ML estimates for possibly hypothetical materials

## Mn3VTe4 (P-43m)
ML-r2SCAN+rVV10 results
remark: without LO-TO splitting
highest-frequency Γ mode without LO–TO splitting: 237 cm^-1

## Zr4Nb3VSiC6 (P1)
ML-r²SCAN results
remark: without LO-TO splitting
highest-frequency Γ mode without LO–TO splitting: 679 cm^-1

## CdMg2O3 (P-4m2)
ML-r²SCAN results
remark: without LO-TO splitting
highest-frequency Γ mode without LO–TO splitting: 583 cm^-1

## Ce2FeO5 (Pnma)
ML-r²SCAN results
remark: without LO-TO splitting
highest-frequency Γ mode without LO–TO splitting: 621 cm^-1

## Y2W2O7 (Cm)
ML-r²SCAN results
remark: without LO-TO splitting
highest-frequency Γ mode without LO–TO splitting: 768 cm^-1

## ThNAt (P4/nmm)
ML-r²SCAN results
remark: without LO-TO splitting
highest-frequency Γ mode without LO–TO splitting: 560 cm^-1

## PrNi4Cd (P-31m)
ML-r²SCAN results
remark: without LO-TO splitting
highest-frequency Γ mode without LO–TO splitting: 283 cm^-1

## DyMg2Cr3S8 (R-3m)
ML-r²SCAN results
remark: without LO-TO splitting
highest-frequency Γ mode without LO–TO splitting: 376 cm^-1

## Ag7InAl8S16 (I-4)
ML-r2SCAN+rVV10 results
remark: without LO-TO splitting
highest-frequency Γ mode without LO–TO splitting: 469 cm^-1

## CaIrF6 (R-3)
ML-r²SCAN results
remark: without LO-TO splitting
highest-frequency Γ mode without LO–TO splitting: 629 cm^-1

## Hf6O11 (P1)
ML-r2SCAN+U results
remark: without LO-TO splitting
highest-frequency Γ mode without LO–TO splitting: 747 cm^-1

## CsFeMo2O8 (P-3m1)
ML-r²SCAN results
remark: without LO-TO splitting
highest-frequency Γ mode without LO–TO splitting: 999 cm^-1

## Ba2SrCaTe4 (P2/m)
ML-r2SCAN+rVV10 results
remark: without LO-TO splitting
highest-frequency Γ mode without LO–TO splitting: 162 cm^-1

## CaTa18Co2O48 (P21)
ML-r2SCANh results
remark: without LO-TO splitting
highest-frequency Γ mode without LO–TO splitting: 990 cm^-1

## Al2TeO6 (Pnnm)
ML-r2SCANh results
remark: without LO-TO splitting
highest-frequency Γ mode without LO–TO splitting: 853 cm^-1

## SrRh2Se4 (P-6)
ML-r2SCAN+rVV10 results
remark: without LO-TO splitting
highest-frequency Γ mode without LO–TO splitting: 252 cm^-1

## CaCoNpO6 (P-31c)
ML-r2SCANh results
remark: without LO-TO splitting
highest-frequency Γ mode without LO–TO splitting: 744 cm^-1

## Dy2CCl2 (Pm)
ML-r2SCAN+rVV10 results
remark: without LO-TO splitting
highest-frequency Γ mode without LO–TO splitting: 692 cm^-1

## InMgAs2 (P-62m)
ML-r2SCAN+rVV10 results
remark: without LO-TO splitting
highest-frequency Γ mode without LO–TO splitting: 266 cm^-1

## VMoSiO5 (C2/c)
ML-r2SCAN+U+rVV10 results
remark: without LO-TO splitting
highest-frequency Γ mode without LO–TO splitting: 945 cm^-1

## PrCu2O4Br (P-1)
ML-r²SCAN results
remark: without LO-TO splitting
highest-frequency Γ mode without LO–TO splitting: 699 cm^-1

## NiV3O8 (C2)
ML-r2SCAN+U results
remark: without LO-TO splitting
highest-frequency Γ mode without LO–TO splitting: 999 cm^-1

## SrTl2As2O10 (C2/c)
ML-r²SCAN results
remark: without LO-TO splitting
highest-frequency Γ mode without LO–TO splitting: 889 cm^-1

## Sr3Sn2As4 (C2/c)
ML-r2SCAN+rVV10 results
remark: without LO-TO splitting
highest-frequency Γ mode without LO–TO splitting: 235 cm^-1

## K2Mo2O7 (P21/c)
ML-r²SCAN results
remark: without LO-TO splitting
highest-frequency Γ mode without LO–TO splitting: 968 cm^-1

## Mg2BeSi2O7 (P-421m)
ML-r²SCAN results
remark: without LO-TO splitting
highest-frequency Γ mode without LO–TO splitting: 1091 cm^-1

## PrTlSeSO8 (P21/c)
ML-r²SCAN results
remark: without LO-TO splitting
highest-frequency Γ mode without LO–TO splitting: 1129 cm^-1

## K3As4OI2Cl4F7 (P1)
ML-HSE results
remark: without LO-TO splitting
highest-frequency Γ mode without LO–TO splitting: 816 cm^-1

## iridium diarsenide (P21/c)
ML-r²SCAN results
remark: without LO-TO splitting
highest-frequency Γ mode without LO–TO splitting: 311 cm^-1

## SrLa2MnO6 (P63/mmc)
ML-PBEsol+U results
remark: without LO-TO splitting
highest-frequency Γ mode without LO–TO splitting: 705 cm^-1

## H12B3P2N (Amm2)
ML-r²SCAN results
remark: without LO-TO splitting
highest-frequency Γ mode without LO–TO splitting: 3211 cm^-1

## NiMnO3 (Pnna)
ML-r2SCAN+U results
remark: without LO-TO splitting
highest-frequency Γ mode without LO–TO splitting: 703 cm^-1